{"compound": "tetragonal sodium neptunium sulfide (Na4NpS5)", "space_group": "I4/m, #87", "method": "ML-r2SCAN", "maximum polar LO phonon wavenumber [cm-1]": 335}
{"compound": "triclinic nickel tin fluoride (NiSnF4)", "space_group": "P-1, #2", "method": "ML-r2SCAN+U and HSE06", "maximum polar LO phonon wavenumber [cm-1]": 538}
{"compound": "trigonal barium magnesium gold antimonide (BaMg2AuSb)", "space_group": "P3m1, #156", "method": "ML-r2SCAN and r2SCAN+rVV10", "maximum polar LO phonon wavenumber [cm-1]": 260}
{"compound": "Sr2CrSbO6", "space_group": "P21/c", "method": "ML-r2SCAN+U and HSE06", "maximum polar LO phonon wavenumber [cm-1]": 763}
{"compound": "monoclinic Li3Sc(AlO3)2", "space_group": "P21/c, #14", "method": "ML-r2SCAN", "maximum polar LO phonon wavenumber [cm-1]": 841}
{"compound": "orthorhombic Pb2IF3", "space_group": "C2221, #20", "method": "ML-r2SCAN", "maximum polar LO phonon wavenumber [cm-1]": 379}
{"compound": "MgCu4SiO7", "space_group": "P21/m", "method": "ML-r2SCAN", "maximum polar LO phonon wavenumber [cm-1]": 996}
{"compound": "KCr5O8", "space_group": "C2/m", "method": "ML-r2SCAN+U and HSE06", "maximum polar LO phonon wavenumber [cm-1]": 752}
{"compound": "ZnAl2Te4", "space_group": "I-4", "method": "ML-r2SCAN and r2SCAN+rVV10", "maximum polar LO phonon wavenumber [cm-1]": 335}
{"compound": "tetragonal sodium neodymium selenide (NaNdSe2)", "space_group": "I41/amd, #141", "method": "ML-r2SCAN", "maximum polar LO phonon wavenumber [cm-1]": 224}
{"compound": "triclinic KAcHP3O10", "space_group": "P-1, #2", "method": "ML-r2SCAN", "maximum polar LO phonon wavenumber [cm-1]": 2686}
{"compound": "Na2ZnHgGeTe4Se", "space_group": "I-4", "method": "ML-r2SCAN", "maximum polar LO phonon wavenumber [cm-1]": 249}
{"compound": "trigonal rubidium sodium mercury fluoride (RbNaHgF6)", "space_group": "P312, #149", "method": "ML-r2SCAN", "maximum polar LO phonon wavenumber [cm-1]": 487}
{"compound": "Ca3BeTi5O14", "space_group": "P321", "method": "ML-r2SCAN", "maximum polar LO phonon wavenumber [cm-1]": 916}
{"compound": "monoclinic Mn2NiAsO6", "space_group": "C2/c, #15", "method": "ML-r2SCAN+U and HSE06", "maximum polar LO phonon wavenumber [cm-1]": 739}
{"compound": "CaMnSbF", "space_group": "P4/nmm", "method": "ML-PBEsol+U", "maximum polar LO phonon wavenumber [cm-1]": 345}
{"compound": "tetragonal magnesium cadmium telluride (Mg4Cd7Te11)", "space_group": "I-42d, #122", "method": "ML-r2SCAN and r2SCAN+rVV10", "maximum polar LO phonon wavenumber [cm-1]": 275}
{"compound": "tetragonal Ba3Br3Cl2F", "space_group": "P4/nmm, #129", "method": "ML-r2SCAN and r2SCAN+rVV10", "maximum polar LO phonon wavenumber [cm-1]": 288}
{"compound": "Mg3CdTe4", "space_group": "P-43m", "method": "ML-r2SCAN+rVV10 and r2SCAN", "maximum polar LO phonon wavenumber [cm-1]": 285}
{"compound": "SrAl2Sb2O7", "space_group": "R-3", "method": "ML-r2SCAN", "maximum polar LO phonon wavenumber [cm-1]": 973}
{"compound": "NaBi3O8", "space_group": "C2/m", "method": "ML-r2SCAN", "maximum polar LO phonon wavenumber [cm-1]": 693}
{"compound": "monoclinic Hg(BrO3)2", "space_group": "P21, #4", "method": "ML-r2SCAN and r2SCAN+rVV10", "maximum polar LO phonon wavenumber [cm-1]": 872}
{"compound": "orthorhombic magnesium hafnium oxide (Mg3HfO5)", "space_group": "Pmma, #51", "method": "ML-r2SCAN", "maximum polar LO phonon wavenumber [cm-1]": 750}
{"compound": "monoclinic europium tantalum sulfide (EuTaS4)", "space_group": "Cm, #8", "method": "ML-r2SCAN", "maximum polar LO phonon wavenumber [cm-1]": 427}